Machine-learning estimates, not calculations

Ga2O3 (gallium oxide) (C2/m, #12), Ga-vacancy-assisted migration of Ga-site C, β-phase, -2 charge state by ML-r2SCAN meta-GGA => migration barrier 2.95 eV
CdTe (cadmium telluride) (F-43m, #216), interstitial Mo diffusion, zinc-blende, +1 charge state by estimated r2SCAN meta-GGA => migration barrier 0.74 eV
GaN (gallium nitride) (P63mc, #186), interstitial H diffusion, wurtzite, -1 charge state by ML-HSE06 hybrid DFT => migration barrier 1.59 eV
SiO2 (silica) (P3221, #154), interstitial Ba diffusion, α-quartz, +2 charge state by ML-r2SCAN meta-GGA => migration barrier 0.5 eV
C (carbon) (Fd-3m, #227), C-vacancy-assisted migration of C-site Ga, diamond-cubic, -1 charge state by ML-predicted HSE06 hybrid DFT => migration barrier 9.14 eV
AlAs (aluminum arsenide) (F-43m, #216), interstitial O diffusion, zinc-blende, -2 charge state by ML-r2SCAN meta-GGA => migration barrier 2.01 eV
ZnSe (zinc selenide) (F-43m, #216), interstitial W diffusion, zinc-blende, +3 charge state by ML-estimated r2SCAN meta-GGA => migration barrier 1.34 eV
TiO2 (titanium dioxide) (I41/amd, #141), Ti-vacancy-assisted migration of Ti-site Sb, anatase, -3 charge state by ML-predicted HSE06 hybrid DFT => migration barrier 2.73 eV
ZnS (zinc sulfide) (F-43m, #216), interstitial W diffusion, zinc-blende, +3 charge state by ML-predicted HSE06 hybrid DFT => migration barrier 1.45 eV
ZnTe (zinc telluride) (F-43m, #216), Zn-vacancy-assisted migration of Zn-site Ta, zinc-blende, +1 charge state by surrogate r2SCAN meta-GGA => migration barrier 1.59 eV
SiC (silicon carbide) (P63mc, #186), interstitial Zr diffusion, 4H, +2 charge state by surrogate HSE06 hybrid DFT => migration barrier 2.24 eV
In2O3 (indium oxide) (Ia-3, #206), interstitial Ta diffusion, bixbyite, +2 charge state by ML-estimated r2SCAN meta-GGA => migration barrier 1.86 eV
ZnO (zinc oxide) (P63mc, #186), Zn-vacancy-assisted migration of Zn-site Si, wurtzite, -2 charge state by surrogate HSE06 hybrid DFT => migration barrier 1.8 eV
TaC (Fm-3m), Pd migration by the vacancy mechanism, rock-salt, on C's site, paired with a vacancy of C by estimated r2SCAN meta-GGA => migration barrier 4.08 eV
YF3 (yttrium fluoride) (Pnma, #62), F-vacancy-assisted migration of F-site O, orthorhombic, -2 charge state by surrogate r2SCAN meta-GGA => migration barrier 1.45 eV
SnO (tin monoxide) (P4/nmm, #129), interstitial Co diffusion, tetragonal, +1 charge state by ML-predicted HSE06 hybrid DFT => migration barrier 0.74 eV
ZrO2 (zirconia) (P42/nmc, #137), interstitial Mo diffusion, tetragonal, +3 charge state by ML-predicted r2SCAN meta-GGA => migration barrier 2.22 eV
TiSi2 (titanium disilicide) (Fddd, #70), Si-vacancy-assisted migration of Si-site Ta, C54 by ML-predicted r2SCAN meta-GGA => migration barrier 1.64 eV
CaF2 (calcium fluoride) (Fm-3m, #225), Ca-vacancy-assisted migration of Ca-site Sc, fluorite-type, -1 charge state by ML-estimated HSE06 hybrid DFT => migration barrier 2.49 eV
Y3Al5O12 (YAG) (Ia-3d, #230), interstitial Ga diffusion, garnet, +1 charge state by ML-estimated r2SCAN meta-GGA => migration barrier 0.71 eV
Al2O3 (alumina) (R-3c, #167), Al-vacancy-assisted migration of Al-site Sb, corundum, -3 charge state by ML-r2SCAN meta-GGA => migration barrier 2.54 eV
ordered Hf0.5Zr0.5O2 (Pc, #7), interstitial B diffusion, ordered ferroelectric, +1 charge state by ML-r2SCAN meta-GGA => migration barrier 1.29 eV
WSe2 (tungsten diselenide) (P63/mmc, #194), interstitial Ca diffusion, bulk 2H, +2 charge state by ML-HSE06 hybrid DFT => migration barrier 1.41 eV
Ge (germanium) (Fd-3m, #227), Ge-vacancy-assisted migration of Ge-site Si, diamond-cubic, neutral by ML-HSE06 hybrid DFT => migration barrier 1.29 eV